Approximate values from a learned model (not first-principles results):

When β-Al1.5In0.25Ga0.25O3/β-Al1.25In0.5Ga0.25O3, coherently strained to (001)-oriented β-Ga2O3 is calculated with an ML model of a dielectric-dependent hybrid + SOC (remark: this method failed a lab check), the VBM of β-Al1.5In0.25Ga0.25O3 relative to β-Al1.25In0.5Ga0.25O3 is -0.19 eV.
We ran ML-r²SCAN+rVV10 on KMnGe2Br7 (space group R32) and found that its hole effective mass is 1.45 m₀.
When Pnma Co2Si(101) on P63/mmc WSe2(0001) is calculated with ML-r²SCAN+rVV10 (remark: this method failed a lab check), the ideal work of separation (W_sep) is 1.05 J/m2.
When dilute-limit Al incorporation in fcc Pt is calculated with ML-r²SCAN, the solution energy E_sol (elemental solute reference) is -2.96 eV.
When amorphous Ni16Se84 is calculated with ML-r²SCAN+rVV10 (remark: a learned potential made the glass), the formation energy E_f is -0.06 eV/atom.
When SrSnP2O8 (space group #31) is calculated with ML-r²SCAN, the shear modulus G is 43.8 GPa.
When Si0.77Mg0.18Y0.05Ox glass is calculated with ML-r²SCAN (remark: a learned potential made the glass), the predicted band gap (tail states included) is 4.59 eV.
We ran ML-r²SCAN+rVV10 on a Sn2Sb4Pb2S7O7(001) slab (space group #4) and found that its surface energy γ is 0.35 J/m2.
We ran ML-r²SCAN on Os3CrTi2 (space group #164) and found that its incompressibility is 268 GPa.
We ran ML-r²SCAN on ScCuO (space group #139) and found that its ΔE_f is -2.13 eV/atom.
We ran an ML model of a learned potential on amorphous Ti64Si36 oxynitride with 23% N and found that its dens. is 3.64 g/cm3.
When a Sn2CdGd(110) slab (space group #63) is calculated with ML-r²SCAN, the E_ads of H2O (r2SCAN) is -0.72 eV.